Neural-network predictions for known or invented materials (not first-principles results):

According to ML-GGA-PBEsol, Mn18Cd10In3Bi7 [P2/m, No. 10] has a Young's modulus of 86 GPa.

According to ML-r²SCAN, HfTiPd4In2 [P-6m2, No. 187] has a reflectivity for light of wavelength 650 nm of 46.4 %.

At the ML-r²SCAN level, KGd2CuS4 [Cmcm, No. 63] shows a CB1–CB2 separation of 0.04 eV.

At the ML-r2SCAN shifted to the HSE06 gap+SOC level, Bi8H20Br4N2O2Ba [P-1, No. 2] shows a refractive index n (λ → ∞) of 2.40.